Wherever a method is named below, the value is a machine-learned estimate of what it would give, not a calculation or measurement. Some random noise has been added.

The value we adopt for the ML-HSE06 binding energy E<sub>b</sub> (neutral pair from neutral constituents, isolated defects minus complex) of the Sb-S pair (Sb<sub>P</sub>–S<sub>i</sub>) in zinc-blende InP (F-43m) is 0.3 eV.
We consider a bromine substitutional on oxygen neighboring a strontium substitutional on tin in rutile SnO2, for which the ML-HSE06 E_bind for neutral pair from neutral constituents (energy released on pairing) is 2.94 eV.
Result for As replacing Si neighboring Bi replacing O in sinoite (disilicon dinitride oxide), ML-HSE06 level, binding energy (positive if they attract) (between neutral defects): about 4.4 eV.
When an Oᵢ-Ta(Ga) pair in GaP is treated with ML-HSE06, the binding energy of the complex for neutral pair from neutral constituents (positive if bound) is about 2.6 eV.
Based on ML-HSE06, the binding energy (positive if they attract) (between neutral defects) for barium replacing tin neighboring the nitrogen interstitial in tetragonal stannous oxide is estimated at 0.6 eV.
Within ML-HSE06, the complex binding energy for neutral pair from neutral constituents (positive = bound) for Al on Ti's site next to interstitial Mo in tetragonal SrTiO3 (I4/mcm) comes to about 3.4 eV.
With the ML-HSE06 functional, the pair binding energy for neutral defects (energy cost of separating the pair) for W on Ti's site next to interstitial Sc in anatase TiO2 (I41/amd) works out to 1.8 eV.
For the C_{i}–Bi_{S} pair in 2H-molybdenum disulphide (P63/mmc), we find the ML-HSE06 pair binding energy for neutral defects (isolated defects minus complex) to be 1.0 eV.
What does ML-HSE06 give for the pairing energy for neutral defects (energy released on pairing) of H replacing N adjacent to an interstitial Ag atom (H<sub>N</sub>–Ag<sub>i</sub>) in aluminum nitride (AlN)? 4.69 eV.
Method: ML-HSE06; property: complex binding energy (neutral pair from neutral constituents, > 0 is attractive); structure: a defect pair of a P substitutional on O and a S substitutional on O (P(O)–S(O)) in B1 MgO; value: -0.1 eV.
With ML-HSE06, the binding energy (positive if they attract) (between neutral defects) for a substitutional zinc impurity at the tin site adjacent to a substitutional magnesium impurity at the tin site in tetragonal tin monoxide is about 0.5 eV.
For reference, the ML-HSE06 pairing energy (neutral defects, positive if bound) for a vacant silicon site neighboring gallium substituting for silicon in ZrSiO4 (#141) is 0.20 eV.
What does ML-HSE06 give for the Eb (energy released on pairing) for neutral pair from neutral constituents of the V_Ti–N_O complex in anatase (TiO₂)? 1.62 eV.
